Estimates for ideal, clean interfaces

| compound | functional | remark | work of separation [J/m²] |
|---|---|---|---|
| Sc₄C₃(110) with a V₃S(110) overlayer | ML-estimated r²SCAN+rVV10 | this method failed a lab check: work of separation | 2.35 |